ML-r2SCAN shifted to the HSE06 gap gives HfZrTi₂O₈ (space group I-4m2, no. 119) a long-wavelength Δn of 0.12.
ML-r2SCAN+rVV10 shifted to the HSE06 gap gives Co₂NiH₂₆C₃₃Br₂Cl₃ (space group P-1, no. 2) a long-wavelength Δn of 0.17.